Estimates, from a fitted model

For each compound: ML-estimated formation enthalpy [eV/atom]; ML-estimated Young's modulus [GPa]; ML-estimated coefficient of linear thermal expansion [10⁻⁶ K⁻¹]; ML-estimated volume per atom [Å³]; ML-estimated Debye temperature θ_D [K]
F₁₅N₂SbSe₃, -1.6 17.5 31 15.80 173
Cd0.17Hg0.83Se, -0.30 40.2 4.8 28.2 153
As₂GaI₉, -0.29 15.4 30 41.4 111
TiTeO, -2.0 63 14 19.21 253
Sr3Sc2Be2O8, -3.4 169 9 12.64 513
Ni10Co7, -0.03 224 13 10.93 461
Rb8TiTe6, -1.1 16.0 31 43.7 120
Fe23C6, 0.05 180 5.4 10.10 400
V₀.₉₆₂₅Fe₀.₀₃₇₅, -0.04 110 8 13.64 402
AgDy₃O₁₅Ta₄, -3.2 165 6.8 12.50 368
Nb5B3, -0.65 419 6.7 12.89 621
F₂Fe₂O₄Si, -2.4 162 9 11.01 558
As2Te, -0.06 65 15 25.0 222
In₃Y₅, -0.54 74 14 28.6 221
ZrC0.864Os0.096, -1.0 344 6.9 13.60 561
Ag₃C₄MnO₉, -1.2 46.4 18 12.48 273
Co₂GaP, -0.50 230 12 11.87 454
Si₂Y₃, -0.8 132 11 24.0 368
Ti₆Zn₇, -0.23 139 12 15.66 375
CaCl5, -1.4 14.8 31 28.4 184
Cl₆K₂NaPr, -2.4 24.9 32 29.3 209
Br₅Sb, -0.47 11.8 35 36.6 107
NdSb13 (C2/m), -0.18 58 15 30.1 194
Cd₃Ge₆N₁₀, -0.15 215 4.1 12.73 484